Surrogate-model predictions

| compound | space group | system | theory | remark | result |
|---|---|---|---|---|---|
| HfO2 | Pca21 | Ca_Hf-Y_Hf pair | ML-HSE06 | - | complex binding energy, Ca_Hf(0) + Y_Hf(-1) → Ca_Hf–Y_Hf(-1) 0.3 eV |
| 4H-SiC | - | Ga_C substitution paired with a silicon atom occupying a carbon site | ML-estimated HSE06 | - | pair binding energy (Ga_C(0) + Si_C(0) → Ga_C–Si_C(0)) 0.36 eV |
| diamond cubic Si | - | Ga substituting for Si and the Be_i defect side by side | estimated HSE06 | - | binding energy (attraction positive) for Ga_Si(-1) + Be_i(+2) → Ga_Si–Be_i(+1) 1.22 eV |
| alpha-Al2O3 | R-3c | Ni on Al's site next to a vacancy of O | estimated HSE06 | shallow levels aren't counted | energy of the +1/0 transition above the valence band top 3.88 eV |